Estimates for ideal, clean interfaces

estimated r2SCAN+rVV10 run on Li(110) (Im-3m) grown on NbB(111) (Cmcm) finished: work of separation = 2.22 J/m²
estimated r2SCAN+rVV10 run on NbIr(110) (P4/mmm) grown on Zr3Ge(100) (P4_2/n) finished: work of separation = 4.49 J/m²
estimated r2SCAN+rVV10 run on TiAl3(112) (I4/mmm) grown on Y2C(0001) (R-3m) finished: work of separation = 2.48 J/m²
estimated r2SCAN+rVV10 run on P63/mmc MoSe2(0001) on P-3m1 MgBe2N2(10-11) finished: work of separation = 0.44 J/m²
estimated r2SCAN+rVV10 run on Pm-3m ZrRu(100) on P-3m1 CaMg2N2(10-11) (remark: this method failed a lab check: work of separation) finished: work of separation = 2.01 J/m²
estimated r2SCAN+rVV10 run on TbHg(111) (Pm-3m) grown on HfN(100) (Fm-3m) finished: work of separation = 2.18 J/m²
estimated r2SCAN+rVV10 run on Nb(100) (Im-3m) grown on ZnSe2(100) (Pa-3) (remark: this method failed a lab check: work of separation) finished: work of separation = 3.7 J/m²
estimated r2SCAN+rVV10 run on InPO4(011) (Cmcm) grown on SrO(100) (Fm-3m) finished: work of separation = 0.66 J/m²
estimated r2SCAN+rVV10 run on TiSi2(010) (Fddd) grown on CaAgAs(10-10) (P-62m) (remark: this method failed a lab check: work of separation) finished: work of separation = 1.96 J/m²
estimated r2SCAN+rVV10 run on MgAl2Se4(0001) (R-3m) grown on GeS2(001) (P2_1/c) finished: work of separation = 0.19 J/m²
estimated r2SCAN+rVV10 run on Re(0001) (P6_3/mmc) grown on RuO2(100) (P4_2/mnm) finished: work of separation = 3.35 J/m²
estimated r2SCAN+rVV10 run on Fm-3m Pd(110) on P213 CoSi(100) finished: work of separation = 3.93 J/m²
estimated r2SCAN+rVV10 run on TiAlN2(110) (P4/mmm) [rock salt (100)] grown on Ti3InN(100) (Pm-3m) finished: work of separation = 4.54 J/m²
estimated r2SCAN+rVV10 run on ScAs(100) (Fm-3m) grown on Nb(110) (Im-3m) finished: work of separation = 2.96 J/m²
estimated r2SCAN+rVV10 run on LiTl(111) (Pm-3m) grown on MgO(100) (Fm-3m) (remark: this method failed a lab check: work of separation) finished: work of separation = 0.72 J/m²
estimated r2SCAN+rVV10 run on YGe(010) (Cmcm) grown on Ta2N(10-10) (P-31m) finished: work of separation = 2.78 J/m²